# A fitted model's guesses for known or invented materials (not first-principles results)

With ML-r2SCAN with HSE06 band edges, we obtain for a magnesium dopant on a germanium site in La₂GeTaN₅ [Cmc2₁] (remark: further charges may be stable) a charge-state transition level (+/0) referenced to the VBM of 0.2 eV. With ML-HSE06, we obtain for a chlorine dopant on an oxygen site in CaO₂ (calcium peroxide) [C2/c] (remark: further charges may be stable) a charge-state transition level (+/0) referenced to the VBM of 1.5 eV. Calculations on a zirconium dopant on an erbium site in NaErSe₂ (sodium erbium selenide) [R3̄m] with ML-r2SCAN with HSE06 band edges (remark: further charges may be stable; 4f levels left out) yield a charge-state transition level (+/0) referenced to the VBM of 2.0 eV. With ML-DD-RSH-CAM, we obtain for a sodium dopant on a cadmium site in AgCd₂InSe₄ (silver cadmium indium selenide) [I4̄2m] (remark: further charges may be stable) a charge-state transition level (+/0) referenced to the VBM of 0.0 eV. Calculations on a hydrogen interstitial defect in Cs₅BiMo₄O₁₆ (cesium bismuth molybdenum oxide) [C2/c] with ML-r2SCAN with HSE06 band edges (remark: further charges may be stable) yield a charge-state transition level (+/0) referenced to the VBM of 3.4 eV. Calculations on a fluorine dopant on an oxygen site in GeTiO₄ [P3₁21] with ML-r2SCAN with HSE06 band edges (remark: further charges may be stable) yield a charge-state transition level (+/0) referenced to the VBM of 4.1 eV. With ML-DD-RSH-CAM, we obtain for a chromium dopant on a lithium site in antifluorite lithium oxide (remark: further charges may be stable) a charge-state transition level (+/0) referenced to the VBM of 6.5 eV. Calculations on a bromine dopant on a selenium site in CuAlP₂Se₆ [R3] with ML-r2SCAN+rVV10 with HSE06 band edges (remark: further charges may be stable) yield a charge-state transition level (+/0) referenced to the VBM of 1.0 eV. Calculations on a promethium dopant on a calcium site in orthorhombic dicalcium germanide with ML-HSE06 (remark: further charges may be stable; 4f levels left out) yield a charge-state transition level (+/0) referenced to the VBM of 0.7 eV. With ML-r2SCAN+rVV10 with HSE06 band edges, we obtain for a niobium dopant on a thorium site in Li₈ThSe₆ (lithium thorium selenide) [R3̄] (remark: further charges may be stable) a charge-state transition level (+/0) referenced to the VBM of 1.7 eV. With ML-HSE06, we obtain for a hydrogen interstitial defect in NbO(PO₄) (niobium oxyphosphate) [P4/n] (remark: further charges may be stable) a charge-state transition level (+/0) referenced to the VBM of 3.7 eV. With ML-HSE06, we obtain for Te on O's site in Ag2SO4 [Fddd] (remark: further charges may be stable) a charge-state transition level (+/0) referenced to the VBM of 0.7 eV. With ML-r2SCAN with HSE06 band edges, we obtain for Mn on Sc's site in Sc3AgGeS7 [P-3m1] (remark: further charges may be stable) a charge-state transition level (+/0) referenced to the VBM of 0.4 eV. Calculations on a vacant antimony site in Bi₇VSb₂₄S₄₈ [Cm] with ML-r2SCAN+rVV10 with HSE06 band edges (remark: further charges may be stable) yield a charge-state transition level (+/0) referenced to the VBM of 0.5 eV. With ML-r2SCAN with HSE06 band edges, we obtain for a vacant zirconium site in ZrSi₂N₄ [P6₁] (remark: further charges may be stable) a charge-state transition level (+/0) referenced to the VBM of 1.0 eV. Calculations on Ag vacancy in SrAgScSe2S [Cmcm] with ML-HSE06 (remark: further charges may be stable) yield a charge-state transition level (+/0) referenced to the VBM of 0.1 eV. Calculations on Zn on Sn's site in SnP2O6 [Pbca] with ML-HSE06 (remark: further charges may be stable) yield a charge-state transition level (+/0) referenced to the VBM of 0.8 eV. With ML-HSE06, we obtain for a silicon dopant on a nitrogen site in GaN (gallium nitride) [P6₃mc] (remark: further charges may be stable) a charge-state transition level (+/0) referenced to the VBM of 1.2 eV. Calculations on a chromium dopant on a zinc site in ZnSc₂S₄ (zinc scandium sulfide) [Pnma] with ML-HSE06 (remark: further charges may be stable) yield a charge-state transition level (+/0) referenced to the VBM of 0.9 eV. Calculations on an arsenic dopant on a silicon site in SiC (silicon carbide) [F4̄3m] with ML-HSE06 (remark: further charges may be stable) yield a charge-state transition level (+/0) referenced to the VBM of 2.2 eV. With ML-r2SCAN with HSE06 band edges, we obtain for a tellurium antisite on the mercury site in ordered Hg₀.₅Zn₀.₅Te [Pmc2₁] (remark: further charges may be stable) a charge-state transition level (+/0) referenced to the VBM of 0.2 eV. Calculations on the strontium self-interstitial in Sr₆AmO₈ (strontium americium oxide) [Fm3̄m] with ML-DD-RSH-CAM (remark: further charges may be stable) yield a charge-state transition level (+/0) referenced to the VBM of 4.3 eV. With ML-r2SCAN+rVV10 with HSE06 band edges, we obtain for a vanadium dopant on a copper site in CuInTe₂ (copper indium telluride) [I4̄2d] (remark: further charges may be stable) a charge-state transition level (+/0) referenced to the VBM of 1.0 eV. Calculations on a tellurium dopant on a calcium site in Ca₂MgWO₆ (calcium magnesium tungstate) [P2₁/c] with ML-DD-RSH-CAM (remark: further charges may be stable) yield a charge-state transition level (+/0) referenced to the VBM of 4.9 eV.